Surrogate-model predictions

According to ML-predicted HSE06, Na on the Al site beside a Ga_O substitution in θ-Al2O3 (remark: shallow levels aren't counted) has a depth of the +1/0 level below the CBM of 3.19 eV.

According to surrogate HSE06, Mo at a site normally held by Ga immediately neighbouring a single C atom replacing Ga in wurtzite GaN [P63mc] (remark: shallow levels aren't counted) has a CBM-referenced depth of ε(+2/+1) of 0.98 eV.